Surrogate-model predictions for real and hypothetical materials (not calculations)

* triclinic NaSrLiTe2 (P1): ML-r2SCAN phonon cutoff frequency 317 cm^-1
* triclinic C13H32Br2N2O2 (P1): ML-r2SCAN + SOC spin splitting of the conduction band 0.0 meV
* rhombohedral SrLiSCl (R-3m): ML-r2SCAN+rVV10 E(VB) − E(VB−1) 0.001 eV
* monoclinic Sn6AlTe3S2 (C2/m): ML-r2SCAN optical dielectric constant (real part, 633 nm) -0.4
* monoclinic C8H16N2O2 (C2/c): ML-r2SCAN+rVV10 E(VB) − E(VB−1) 0.002 eV
* DyMoO4F (P21/c), at 300 K: ML-r2SCAN median group speed of heat-conducting phonon modes 2.40 km/s
* orthorhombic Ba3La3Pd2Au2 (Pmma): ML-r2SCAN ε2^inter(0.75 eV) 41.5
* tetragonal LaPdAgGa2 (I-4m2): ML-r2SCAN reflectivity at 450 nm 43.2 %